Within ML-HSE06 + SOC, the In0.5Al0.0625Ga0.4375As/Ge1−xSnx (x = 0.03125) heterojunction on InP(001) (remark: this method failed a lab check) is found to have a valence band offset E_v(In0.5Al0.0625Ga0.4375As) − E_v(Ge0.96875Sn0.03125) of -0.67 eV.
MnFeWO6 (P-1, triclinic) was studied in ML-r2SCAN+U, where its effective mass of holes equals 3.6 m_0.
A F_O center in stannous chlorophosphate (Ama2, orthorhombic) was studied in ML-r2SCAN+rVV10 with HSE06 band edges (remark: further charges may be stable), where its donor level (+1/0) above E_v equals 2.52 eV.
Within an ML model of a learned potential, amorphous Ta59Si39Al2 oxide is found to have a mass density (ρ) of 4.89 g/cm³.
Within ML-DFT (r2SCAN), Cs3AgS2 (R-3c, rhombohedral) (temperature: 300) is found to have a direction-averaged phonon thermal conductivity of the isotopically pure crystal at 300 K from the Boltzmann transport equation with r2SCAN of 0.63 W/(m K).
the InxAl1−xAs (x = 0.75)/AlAs1−xSbx (x = 0.875) heterojunction on In0.75Al0.25As(001) was studied in ML-HSE06 + SOC (remark: this method failed a lab check), where its valence band offset E_v(In0.75Al0.25As) − E_v(AlAs0.125Sb0.875) equals -0.39 eV.
Within ML-DFT (r2SCAN), the Ba2YbTaO6 (0 1 0) surface (P2_1/c, monoclinic) (from the bulk band edges) is found to have an ionization potential of 5.65 eV.
the Ni2Ga3–InAlP2 (001) interface was studied in ML-r2SCAN with HSE06 band edges (remark: this method failed a lab check), where its electron injection barrier equals 1.13 eV.
Within an ML model of a learned potential, amorphous Al51Sr25Mg17S7 oxide is found to have a mass density (ρ) of 3.34 g/cm³.
rhombohedral YAlO3 (10-14) contacted by hexagonal C (0001) was studied in ML-r2SCAN+rVV10 with HSE06 band edges (remark: this method failed a lab check), where its electron injection barrier equals 3.32 eV.
SrTaCu2As3 (P-4m2, tetragonal) was studied in ML-r2SCAN, quasi-harmonic to first order, where its r²SCAN orientation-averaged coefficient of linear thermal expansion at 300 K equals 14.6 ×10⁻⁶ K⁻¹.
Within ML-r2SCAN+U, KNa2Ni2O4 (P2_1/c, monoclinic) is found to have a heat of formation of -1.32 eV atom⁻¹.
the FePt3–4H-SiC (0001) interface was studied in ML-r2SCAN with HSE06 band edges (remark: this method failed a lab check), where its electron injection barrier equals 1.93 eV.
Within ML-DFT (r2SCAN), LaZn2 (Fd-3m) is found to have a bulk resistivity at room temperature of 63 μΩ-cm.
Within ML-r2SCAN with HSE06's shift, amorphous Si16.2P7.9La6.2Ca4.1O65.6 (remark: a learned potential made the glass; this method failed a lab check) is found to have a predicted optical band gap (Tauc) of 6.75 eV.
Within ML-r2SCAN+rVV10 with HSE06 band edges, Fm-3m Al(110) on R-3m CdCl2(0001) (remark: this method failed a lab check) is found to have an electron injection barrier of 0.22 eV.